Estimates, from a fitted model

For each compound: ML-estimated heat conductivity [W/(cm K)]; ML-estimated melting point [K]; ML-estimated Young modulus [GPa]
Sr(HF₂)₂ 0.0203 612 43.6
CoGeTe3 (R-3) 0.0155 915 46.4
InSb₀.₈₉As₀.₁₁ 0.060 824 56
AgSiSe2 0.0070 911 35.8
BaZn2Bi2 0.0148 1099 50
HfCu₅ 0.218 1368 168
N2Br3 0.0155 284 13.1
Cs4ZnBrCl5 0.00440 814 18.1
Co₀.₀₆Zn₀.₉₄Fe₂O₄ (Fd3̄m) 0.073 1698 174
CuAg(BrO4)2 0.0148 522 33.4
K2Lu2W4Se17S 0.0122 1095 29.3
CaMg2P2 0.067 1801 105
KY(MoO4)2 0.0306 1405 67
ErCa₄Al₃S₁₀ 0.0112 1467 66
Ca3SnBr2O4 0.0273 1717 77
CsLuSe₂ 0.0171 1727 60
Rh₂Ru 1.12 2182 407
Ba₅SSe₄ 0.0325 2081 60
Bi₁.₉₈In₀.₀₂Rh₃.₅S₂ 0.0309 1255 92
LaCoCe3O7 0.0218 2174 149
Fe0.94O0.7S0.3 0.0386 1515 126
Bi₂O₅ 0.059 1185 133
Fe₂SiO₅ 0.075 1657 194
EuSb₄Te₇ 0.0081 941 48.1
Ag₃Ge₂Bi₃S₁₀ 0.00438 982 45.3
HgOs 0.288 1453 184
InGa₃As₄ 0.104 1307 98
SrB₂Ir₃ 0.218 2255 281
Ga₂.₉Ni₀.₁O₄ (I4₁/amd) 0.093 1933 221
Al₂GeO₅ 0.085 1983 240
Zr0.74Ti0.26CoSb 0.118 1845 198
LiAlS₂ 0.104 1498 60